Estimated by a model fitted to DFT

Compound; Theory; Work of separation [J/m²]
P6/mmm ThIr5(11-21) on Im-3m Mo(110); ML-r2SCAN+rVV10; 4.97